# Predictions of a model fitted to DFT for real and hypothetical materials

Crystal; Symmetry; Method; SOC-induced conduction-band spin splitting [meV]
YPbLiCl₆; I2₁3; ML-r2SCAN+SOC; 125
Ho4O4S3; Amm2; ML-r2SCAN+SOC; 0